To the reader: each result here is what a machine-learned model estimates the named functional would give, not a calculation or measurement. Some random noise has been added.

Modelling B occupying one Cd site adjacent to the Zn interstitial in zinc-blende CdTe with ML-estimated HSE06, one finds that the pairing energy (isolated neutral defects minus neutral pair, positive if bound) is about 1.19 eV.
If you need the relaxed adhesion energy (work per area to split the interface, minimized over which surface keeps the impurity) for Tl(0001)/MoB2(01-12) (rhombohedral MoB2 structure) with F impurities at 1.4e15 cm⁻² between film and substrate (remark: not checked against measurements), ML-estimated r2SCAN gives 0.6 J/m².
System: one Hf atom in an interstitial position immediately neighbouring one Ta atom in place of a host Al atom in zinc-blende AlAs; functional: ML-estimated HSE06; pair binding energy (neutral charge states, negative if unbound): about 1.13 eV.
Result for C occupying one Ge site adjacent to an extra Zr atom between lattice sites in SiGe (remark: all defects neutral), ML-estimated HSE06 level, pair binding energy: 0.13 eV.
For the binding energy of the nearest-neighbour pair of a single Cr interstitial and P substituting for Ge in SiGe, ordered as zinc blende (the real alloy is random) (remark: all defects neutral), ML-estimated HSE06 yields about 0.7 eV.
What does ML-estimated r2SCAN give for the segregation energy (best interface site versus semiconductor bulk, negative values favour pile-up) of the Hf5Si3/Ge(001) heterointerface hosting the Zr_i defect (remark: an idealized interface)? -2.46 eV.
In this work, the neutral-pair binding energy (positive when the pair is more stable than its separate neutral parts) for bulk 2H-WS2 with Li at an interstitial site sitting right next to a single Ge atom replacing W at the ML-estimated HSE06 level is 1.4 eV.
We report the ML-estimated r2SCAN+rVV10 relaxed work of adhesion for TiN(001)/WSi2(001) (molybdenum disilicide structure) with O impurities at 9.7e14 cm⁻² between film and substrate (remark: this method has passed no lab check, and failed one on pairs that react) as 2.19 J/m².
Note that the ML-estimated r2SCAN dopant segregation energy (positive if the dopant prefers the semiconductor interior to every interface site) for the Ca/Si(110) heterointerface hosting Ge at a site normally held by Si (remark: an idealized interface) is -0.17 eV.
The ML-estimated HSE06 value of the total binding energy (fully separated minus clustered, neutral charge states throughout) for a monovacancy with one Ge and two N substituted in its first shell in silicon is 5.3 eV.
